Properties predicted by machine learning for real and hypothetical materials (not calculations):

Task: estimate the ML-r2SCAN+rVV10 result for tungsten disilicide (001) [I4/mmm]/InSbS₃ (001) [Pnma] (remark: this method failed a lab check).
Answer: work of separation 0.97 J/m2

Task: estimate the ML-r2SCAN+rVV10 result for ScAlN₂ (110) [Pmc2₁] [wurtzite (10-10)]/tantalum arsenide (001) [I4₁md], fit 2 (remark: this method failed a lab check).
Answer: work of separation 3.25 J/m2

Task: estimate the ML-r2SCAN+rVV10 result for P4/nmm SrTiN2(001) on Fm-3m CaF2(111) (remark: this method failed a lab check).
Answer: work of separation 0.45 J/m2

Task: estimate the ML-r2SCAN+rVV10 result for strontium pyrotantalate (010) [Cmcm]/copper indium sulfide (101) [I4̄2d] (remark: this method failed a lab check).
Answer: work of separation 0.51 J/m2